Surrogate-model predictions (not simulated directly)

Calculations on amorphous Fe85Y15 with ML-r²SCAN (remark: a learned potential made the glass) yield a volumetric mass density of 6.84 g/cm3. Calculations on melt-quenched amorphous Hf₂₁.₂Al₂₀.₄O₂₉.₂N₂₉.₂ with ML-r²SCAN+rVV10 (remark: a learned potential made the glass) yield a volumetric mass density of 7.19 g/cm3.